Machine-learning estimates, not calculations

compound  space group  system  method  remark  +2/0 level relative to the VBM [eV]
o-HfO2  Pca21  Be_Hf-C_O pair  ML-HSE06  shallow levels aren't counted  3.69